{"compound": "monoclinic SnMo2O6", "space_group": "C2/c, no. 15", "system": "N_O center", "method": "ML-r²SCAN with HSE06 band edges", "remark": "further charges may be stable", "transition level above valence band (0/-1) [eV]": 0.43}
{"compound": "BiSbTe3", "space_group": "P2/m", "system": "Sn on Bi's site", "method": "ML-r²SCAN+rVV10 with HSE06 band edges", "remark": "further charges may be stable", "transition level above valence band (0/-1) [eV]": 0.00}
{"compound": "CuAlTe2", "space_group": "I-42d", "system": "Ga on Al's site", "method": "ML-HSE06", "remark": "further charges may be stable", "transition level above valence band (0/-1) [eV]": 1.77}
{"compound": "orthorhombic ordered AgAl0.5Ga0.5Te2", "space_group": "C2221, no. 20", "system": "v_Ag center", "method": "ML-HSE06", "remark": "further charges may be stable", "transition level above valence band (0/-1) [eV]": 0.04}
{"compound": "cubic Ag3VO4", "space_group": "P-43m, no. 215", "system": "F_O center", "method": "ML-HSE06", "remark": "further charges may be stable", "transition level above valence band (0/-1) [eV]": 1.89}
{"compound": "trigonal BaMg2As2", "space_group": "P-3m1, no. 164", "system": "O_As center", "method": "ML-HSE06", "remark": "further charges may be stable", "transition level above valence band (0/-1) [eV]": 1.77}
{"compound": "CuTaF8", "space_group": "C2221", "system": "Zn on Cu's site", "method": "ML-r²SCAN+rVV10 with HSE06 band edges", "remark": "further charges may be stable", "transition level above valence band (0/-1) [eV]": 2.09}
{"compound": "tetragonal NaCu2AsS4", "space_group": "I-42m, no. 121", "system": "Cu_As center", "method": "ML-r²SCAN with HSE06 band edges", "remark": "further charges may be stable", "transition level above valence band (0/-1) [eV]": 0.86}
{"compound": "BeS", "space_group": "F-43m", "system": "P on S's site", "method": "ML-DD-RSH-CAM", "remark": "further charges may be stable", "transition level above valence band (0/-1) [eV]": 2.06}
{"compound": "Hf3O3N2", "space_group": "Cm", "system": "Sm on Hf's site", "method": "ML-r²SCAN with HSE06 band edges", "remark": "further charges may be stable; 4f levels left out", "transition level above valence band (0/-1) [eV]": 0.40}
{"compound": "tetragonal NaBa3RuO6", "space_group": "I4/mmm, no. 139", "system": "Cl_O center", "method": "ML-r²SCAN with HSE06 band edges", "remark": "further charges may be stable", "transition level above valence band (0/-1) [eV]": 2.44}
{"compound": "monoclinic Ba3Al2N4", "space_group": "C2/c, no. 15", "system": "Al_Ba center", "method": "ML-HSE06", "remark": "further charges may be stable", "transition level above valence band (0/-1) [eV]": 2.44}
{"compound": "Li2(OH)Cl", "space_group": "Pnma", "system": "Cl vacancy", "method": "ML-HSE06", "remark": "further charges may be stable", "transition level above valence band (0/-1) [eV]": 6.21}
{"compound": "trigonal GeO2", "space_group": "P3121, no. 152", "system": "Al_Ge center", "method": "ML-DD-RSH-CAM", "remark": "further charges may be stable", "transition level above valence band (0/-1) [eV]": 3.41}
{"compound": "LuOF", "space_group": "R-3m", "system": "interstitial Lu", "method": "ML-r²SCAN with HSE06 band edges", "remark": "further charges may be stable", "transition level above valence band (0/-1) [eV]": 6.11}
{"compound": "monoclinic In5GaS6", "space_group": "P21/m, no. 11", "system": "v_Ga center", "method": "ML-HSE06", "remark": "further charges may be stable", "transition level above valence band (0/-1) [eV]": 0.18}
{"compound": "monoclinic YAl7N8", "space_group": "Cm, no. 8", "system": "O_N center", "method": "ML-HSE06", "remark": "further charges may be stable", "transition level above valence band (0/-1) [eV]": 4.43}
{"compound": "cubic ordered Mg0.75Zn0.25O", "space_group": "P-43m, no. 215", "system": "N_O center", "method": "ML-HSE06", "remark": "further charges may be stable", "transition level above valence band (0/-1) [eV]": 2.75}
{"compound": "tetragonal HfSiO4", "space_group": "I41/amd, no. 141", "system": "Zr_Hf center", "method": "ML-PBE0", "remark": "further charges may be stable", "transition level above valence band (0/-1) [eV]": 6.84}
{"compound": "monoclinic In2MoO4(TeO3)2", "space_group": "P21/c, no. 14", "system": "N_O center", "method": "ML-HSE06", "remark": "further charges may be stable", "transition level above valence band (0/-1) [eV]": 1.45}
{"compound": "monoclinic NaErO2", "space_group": "C2/c, no. 15", "system": "Mg_Er center", "method": "ML-DD-RSH-CAM", "remark": "further charges may be stable; 4f levels left out", "transition level above valence band (0/-1) [eV]": 2.10}
{"compound": "triclinic Hf7SnO16", "space_group": "P1, no. 1", "system": "v_Sn center", "method": "ML-r²SCAN with HSE06 band edges", "remark": "further charges may be stable", "transition level above valence band (0/-1) [eV]": 1.56}
{"compound": "monoclinic Au2SiSe3", "space_group": "P21/c, no. 14", "system": "Si_i center", "method": "ML-HSE06", "remark": "further charges may be stable", "transition level above valence band (0/-1) [eV]": 1.57}
{"compound": "orthorhombic RbLuF4", "space_group": "Cmcm, no. 63", "system": "Rb_i center", "method": "ML-r²SCAN with HSE06 band edges", "remark": "further charges may be stable", "transition level above valence band (0/-1) [eV]": 7.77}
{"compound": "cubic Mg6TiO8", "space_group": "Fm-3m, no. 225", "system": "Li_Mg center", "method": "ML-DD-RSH-CAM", "remark": "further charges may be stable", "transition level above valence band (0/-1) [eV]": 2.02}
{"compound": "rhombohedral Bi2Ge2Te5", "space_group": "R3m, no. 160", "system": "v_Ge center", "method": "ML-HSE06", "remark": "further charges may be stable", "transition level above valence band (0/-1) [eV]": 0.03}
{"compound": "tetragonal ScTaO4", "space_group": "I41/a, no. 88", "system": "Ta_Sc center", "method": "ML-HSE06", "remark": "further charges may be stable", "transition level above valence band (0/-1) [eV]": 5.26}
{"compound": "orthorhombic Ba5Sb2O2", "space_group": "Ima2, no. 46", "system": "v_O center", "method": "ML-DD-RSH-CAM", "remark": "further charges may be stable", "transition level above valence band (0/-1) [eV]": 1.83}
{"compound": "SiP2O7", "space_group": "P63/m", "system": "N on Si's site", "method": "ML-r²SCAN with HSE06 band edges", "remark": "further charges may be stable", "transition level above valence band (0/-1) [eV]": 3.26}
{"compound": "tetragonal Ag2CdGeSe4", "space_group": "I-42m, no. 121", "system": "Cu_Ge center", "method": "ML-DD-RSH-CAM", "remark": "further charges may be stable", "transition level above valence band (0/-1) [eV]": 0.45}
{"compound": "orthorhombic CKNiSe3", "space_group": "P212121, no. 19", "system": "C_Ni center", "method": "ML-DD-RSH-CAM", "remark": "further charges may be stable", "transition level above valence band (0/-1) [eV]": 2.05}
{"compound": "tetragonal ordered AgIn0.5Ga0.5Te2", "space_group": "I-4, no. 82", "system": "As_Te center", "method": "ML-DD-RSH-CAM", "remark": "further charges may be stable", "transition level above valence band (0/-1) [eV]": 0.19}